Formula & Symmetry & Functional & Bare plasma frequency ωpl [eV] \\
\hline
orthorhombic La3Mg6Ga6Ni6Pd14 & Fmm2 & ML-r2SCAN & 3.13 \\